# Approximate values from a learned model for real and hypothetical materials

With ML-r2SCAN+rVV10, we obtain for La (001) on a wurtzite-type ZnO (10−10) substrate (remark: this method failed a lab check) a work of separation of 2.39 J/m². Calculations on Cmce Ga(001) on P21/c Ca3WO6(001) with ML-r2SCAN+rVV10 with HSE06 band edges (remark: this method failed a lab check) yield an electron barrier of 0.67 eV. Calculations on Rb6Zr2O7 (P2_1/c, #14) with ML-HSE06 yield an estimated band gap of 4.41 eV. With ML-HSE06 with spin–orbit coupling, we obtain for the Ge/Si1−xGex (x = 0.875) interface on GaP0.625Sb0.375(001) (remark: this method failed a lab check) a hole barrier from the first layer into the second of 0.08 eV. With ML-r2SCAN+U and HSE06, we obtain for Ca20Mg3Ni2O25 (R3, #146) an electronic permittivity of 3.38. Calculations on the (101) surface of Ca6PdAg (I4/mmm) with ML-RPBE yield an adsorption energy of OH by RPBE of -2.19 eV. Calculations on a dilute solid solution of gallium in ω-Hf with ML-r²SCAN yield a heat of solution from its element of -0.55 eV. With ML-r2SCAN+rVV10, we obtain for YNbS2 (P63/mmc) an estimated band gap of 0.00 eV.